According to ML-DFT (r2SCAN), a neutral N vacancy in Y3Ti4Cd2N4 (P-3m1) (N-rich) has a formation enthalpy of 4.66 eV.

According to ML-DFT (r2SCAN), a neutral N vacancy in AuCo3N (Pm-3m) (N-rich) has a formation enthalpy of 1.12 eV.

At the ML-DFT (r2SCAN) level, a neutral Pa vacancy in O3PaTl (Fd-3m) (Pa-rich) shows a formation enthalpy of 14.63 eV.

At the ML-DFT (r2SCAN) level, a neutral Ba vacancy in Ac2BaO4 (R-3m) (Ba-rich) shows a formation enthalpy of 7.74 eV.

At the ML-r2SCAN+rVV10 level, a neutral S vacancy in Cu2GaS3 (Fdd2) (S-rich) shows a formation enthalpy of 2.13 eV.

According to ML-DFT (r2SCAN), a neutral Zn vacancy in Zn3P2S8 (C2) (Zn-rich) has a formation enthalpy of 3.37 eV.

According to ML-r2SCAN+rVV10, a neutral Te vacancy in BiRbSTe (P2_1/m) (Te-rich) has a formation enthalpy of 2.08 eV.

According to ML-DFT (r2SCAN), a neutral N vacancy in N4Sn4Y5Zn3 (Pm) (N-rich) has a formation enthalpy of 2.84 eV.

At the ML-DFT (r2SCAN) level, a neutral Th vacancy in O16Ra2Th7 (R-3) (Th-rich) shows a formation enthalpy of 14.85 eV.

According to ML-r2SCAN+U, a neutral P vacancy in HgNiO7P2 (P2_1/c) (P-rich) has a formation enthalpy of 11.80 eV.

According to ML-DFT (r2SCAN), a neutral W vacancy in V2WTc (P63/mmc) (W-rich) has a formation enthalpy of 3.88 eV.

According to ML-r2SCAN+rVV10, a neutral Se vacancy in diiron triselenide (Pmmn) (Se-rich) has a formation enthalpy of 2.12 eV.

At the ML-DFT (r2SCAN) level, a neutral O vacancy in cesium beryllium borate fluoride (R-3c) (O-rich) shows a formation enthalpy of 7.36 eV.

At the ML-DFT (r2SCAN) level, a neutral Pt vacancy in IrPtSb3 (R-3) (Pt-rich) shows a formation enthalpy of 1.97 eV.

According to ML-DFT (r2SCAN), a neutral Rh vacancy in In4Rh (P4/nbm) (Rh-rich) has a formation enthalpy of 1.47 eV.

At the ML-DFT (r2SCAN) level, a neutral Mn vacancy in AuFeMn2N (P4/mmm) (Mn-rich) shows a formation enthalpy of 1.36 eV.

According to ML-DFT (r2SCAN), a neutral N vacancy in molybdenum mononitride (Fm-3m) (N-rich) has a formation enthalpy of 1.06 eV.

At the ML-hybrid DFT (HSE06) level, a neutral O vacancy in Ca2O8Ti3 (C2/m) (O-rich) shows a formation enthalpy of 5.72 eV.

At the ML-DFT (r2SCAN) level, a neutral N vacancy in Hf13N16Sc3 (P3m1) (N-rich) shows a formation enthalpy of 2.99 eV.

According to ML-DFT (r2SCAN), a neutral Te vacancy in Ga2Ta3Te16Ti3 (P3m1) (Te-rich) has a formation enthalpy of 1.42 eV.

At the ML-DFT (r2SCAN) level, a neutral Be vacancy in Be3Cu2Ge2O8 (P42/mnm) (Be-rich) shows a formation enthalpy of 4.48 eV.

According to ML-r2SCAN+U, a neutral Mg vacancy in double perovskite Ba2MgMoO6 (Mg-rich) has a formation enthalpy of 9.08 eV.

According to ML-r2SCAN+rVV10, a neutral In vacancy in Ba4Bi4In (P4_2/nmc) (In-rich) has a formation enthalpy of 1.95 eV.

At the ML-DFT (r2SCAN) level, a neutral Mg vacancy in BaMg2Y3 (P6/mmm) (Mg-rich) shows a formation enthalpy of 1.22 eV.

According to ML-DFT (r2SCAN), a neutral Si vacancy in CaNi2Si (Pnma) (Si-rich) has a formation enthalpy of 3.19 eV.

At the ML-DFT (r2SCAN) level, a neutral B vacancy in B4RhY (Pbam) (B-rich) shows a formation enthalpy of 1.36 eV.

At the ML-DFT-PBEsol level, a neutral P vacancy in AgAlCaPY4 (Fmmm) (P-rich) shows a formation enthalpy of 4.26 eV.

At the ML-DFT (r2SCAN) level, a neutral Lu vacancy in Lu2Si2O7 (P41212) (Lu-rich) shows a formation enthalpy of 15.62 eV.

At the ML-DFT (r2SCAN) level, a neutral Sr vacancy in Cu4Sb12Sr (Im-3) (Sr-rich) shows a formation enthalpy of 3.12 eV.

At the ML-r2SCAN+rVV10 level, a neutral O vacancy in lutetium orthoaluminate (R-3c) (O-rich) shows a formation enthalpy of 7.14 eV.

According to ML-DFT (r2SCAN), a neutral Ir vacancy in CaIr2Sr (Amm2) (Ir-rich) has a formation enthalpy of 1.24 eV.

According to ML-r2SCAN+U, a neutral O vacancy in ScMn3Al4O12 (Im-3) (O-rich) has a formation enthalpy of 5.07 eV.